Surrogate-model predictions

At the estimated r2SCAN+rVV10 level, the face-centered cubic Au (110)/tetragonal RuIn3 (101) interface (remark: this method failed a lab check: work of separation) shows a work of separation of 2.6 J/m².
According to estimated r2SCAN+rVV10, Fd-3m C(110) on Pbam Pb3O4(100) has a work of separation of 2.3 J/m².
At the estimated r2SCAN+rVV10 level, the hexagonal Hf (10-11)/tetragonal AcOBr (001) interface (remark: this method failed a lab check: work of separation) shows a work of separation of 0.6 J/m².
According to estimated r2SCAN+rVV10, the cubic RhSi (111)/MgCu2-type ScNi2 (100) interface has a work of separation of 4.2 J/m².
According to estimated r2SCAN+rVV10, the rhombohedral Pt3Te4 (0001)/α-CaF2 (111) interface (remark: this method failed a lab check: work of separation) has a work of separation of 0.3 J/m².
According to estimated r2SCAN+rVV10, R-3m Bi4Se3(0001) on P-6m2 MoP(10-11) has a work of separation of 1.2 J/m².
According to estimated r2SCAN+rVV10, the hexagonal Cd (0001)/rhombohedral RbDyO2 (10-14) interface (remark: this method failed a lab check: work of separation) has a work of separation of 0.6 J/m².
According to estimated r2SCAN+rVV10, the rhombohedral LiPb (10-11)/cubic LaRu2 (110) interface has a work of separation of 2.2 J/m².